Surrogate-model predictions

{"formula": "bcc Nb(111)/fcc Pt(110)", "xc": "ML-r²SCAN+rVV10", "work of separation [J/m²]": 6.64}